Estimated by a model fitted to DFT

| formula | method | remark | ideal work of separation [J m-2] |
|---|---|---|---|
| Ag(001)/B-terminated rhenium diboride-type ReB2(0001) interface | ML-predicted r²SCAN+rVV10 | this method has passed no lab check, and failed one on pairs that react | 1.8 |
| cubic BaMoO3(110) deposited on cubic MgCu2(110) | ML-predicted r²SCAN+rVV10 | - | 1.4 |